Rough figures, taken from calculations and perturbed at random

hexagonal GaN, Cd on Ga's site next to P on N's site by approximate HSE06 (remark: Cd_Ga–P_N can rearrange into a lower defect) -> pair binding energy at total charge -1 -0.21 eV
alpha-Al2O3 [R-3c], 1NN complex of the Si_Al substitutional defect with the Si-on-Al substitution by approximate HSE06 -> pair binding energy for a Fermi level at the valence band's top -0.51 eV
beta-Ga2O3 [C2/m], Fe_Ga-Zn_Ga complex by approximate HSE06 -> fixed-charge binding energy (q = +2) -0.48 eV
HfSiO4 [I41/amd], N at a site normally held by O paired with a single N atom replacing O at nearest-neighbour distance by approximate HSE06 -> neutral-state association energy 1.2 eV